crystal; symmetry; functional; density [g/cm³]
ZrNb2Al; Cmcm; ML-r2SCAN meta-GGA; 6.63
TcLa2C3; Immm; ML-r2SCAN meta-GGA; 6.84
PdIrZr3; C2/m; ML-r2SCAN meta-GGA; 9.7
Pb3CrTaCl2F12; P2_1; ML-r²SCAN+rVV10; 6.32